| compound | functional | work of separation without relaxation [J/m^2] |
|---|---|---|
| rhenium(0001)/monolayer hafnium disulfide junction | ML-r²SCAN+rVV10 | 1.43 |